Machine-learning estimates, not calculations

P-6m2 NbN(10-12) on P63/m Ti3Se4(10-10) was studied in ML-r2SCAN+rVV10, where its work of separation equals 2.5 J/m².
an Im-3m sodium(100)/Pm-3m trinickel silicide (111) junction was studied in ML-r2SCAN+rVV10, where its work of separation equals 1.4 J/m².